# Estimates from a network trained on simulations for known or invented materials (not first-principles results)

[ML-r²SCAN+rVV10] Ba2ZnN2(001) on a TiAlN2(001) [rock salt (100)] substrate (remark: this method failed a lab check): ideal work of separation = 2.07 J/m2
[ML-r²SCAN+rVV10] ZnSe(100) on a Ti3InN(100) substrate (remark: this method failed a lab check): ideal work of separation = 2.13 J/m2
[ML-r²SCAN+rVV10] Pm-3m VTc(110) on P4/mmm MnAl(201) (remark: this method failed a lab check): ideal work of separation = 4.30 J/m2
[ML-r²SCAN+rVV10] ScGe2(010) on a K2Pt(110) substrate (remark: this method failed a lab check): ideal work of separation = 1.52 J/m2
[ML-r²SCAN+rVV10] NaCl(110) on a PrPt2(110) substrate (remark: this method failed a lab check): ideal work of separation = 0.96 J/m2
[ML-r²SCAN+rVV10] Te(10-10) on a SrTe(100) substrate, coincidence cell 2 (remark: this method failed a lab check): ideal work of separation = 0.33 J/m2
[ML-r²SCAN+rVV10] cubic CuI(110) on a Li3Sb(100) substrate (remark: this method failed a lab check): ideal work of separation = 0.69 J/m2
[ML-r²SCAN+rVV10] cubic CdS(110) on a KLaO2(10-14) substrate (remark: this method failed a lab check): ideal work of separation = 0.60 J/m2
[ML-r²SCAN+rVV10] I41/a SrMoO4(001) on I-42d CuAlSe2(110) (remark: this method failed a lab check): ideal work of separation = 0.69 J/m2
[ML-r²SCAN+rVV10] P4/nmm PrSF(001) on P21/c La2Si2O7(011) (remark: this method failed a lab check): ideal work of separation = 0.42 J/m2
[ML-r²SCAN+rVV10] Fm-3m PtSn2(110) on Pm-3m PrHg(110) (remark: this method failed a lab check): ideal work of separation = 1.89 J/m2
[ML-r²SCAN+rVV10] SrS(100) on a Dy(10-10) substrate (remark: this method failed a lab check): ideal work of separation = 1.06 J/m2